Estimated by a model fitted to DFT

- monoclinic O₂Zr, As_Zr-Ge_Zr associate: ML-estimated HSE06 (remark: shallow levels aren't counted) transition level above valence band (+2/+1) 0.48 eV